All results below come from a machine-learned surrogate that estimates what the named method would give; none is a calculation or measurement. Some random noise has been added.

Entry for the C_i defect at the boundary between SiGe3(001) and a film of amorphous Al0.7Ca0.3O1.35 (remark: an idealized interface; a learned potential made the glass): ML-r2SCAN interface segregation energy = about -1.41 eV.
In the ML-r2SCAN description of Os on SiGe(001) with one Cr atom in an interstitial position at the interface (remark: an idealized interface), the bulk-to-interface transfer energy (dopant energy at the best interface site minus that in the semiconductor) is -1.8 eV.
The segregation energy obtained with ML-r2SCAN for one Na atom in an interstitial position at the Y/Si(110) interface (remark: an idealized interface) is -3.0 eV.
The ML-r2SCAN value of the segregation energy for the Be-on-Si substitution at the plane of contact between TiC and Si(111) (remark: an idealized interface) is about -1.9 eV.
For the segregation energy (dopant energy at the best interface site minus that inside the semiconductor) for Se on a host lattice site at the interface of BaGe on Si(001) (remark: an idealized interface), the ML-r2SCAN value is -2.6 eV.
We consider B occupying one Ge site sitting between the TaMoN film and the Ge(001) surface (remark: an idealized interface), for which the ML-r2SCAN interfacial segregation energy is -0.6 eV.
For the segregation energy (best interface site versus semiconductor bulk, negative values favour pile-up) for an interface between YSi and Ge(001) containing a single Au interstitial (remark: an idealized interface), the ML-r2SCAN value is -2.51 eV.
Going by ML-r2SCAN, the segregation energy (energy change on moving the dopant from inside the semiconductor to its most stable interface site) for the Zr_i defect in the interfacial region of PdSn/Si(111) (remark: an idealized interface) should be -3.30 eV.
For a system consisting of interstitial Cr at the interface that SiGe(001) forms with Ca5Ge3 (remark: an idealized interface), the ML-r2SCAN segregation energy per dopant atom is -0.31 eV.
ML-r2SCAN predicts the dopant segregation energy for H at an interstitial site located at the Si(111)/Ta2B boundary (remark: an idealized interface) to be about -0.7 eV.
The solute segregation energy (energy with the dopant at its preferred interface site less that with it in the semiconductor) that ML-r2SCAN assigns to an extra Ag atom between lattice sites at the junction of RuO2 (rutile type) and Si(110) (remark: an idealized interface) is -0.9 eV.
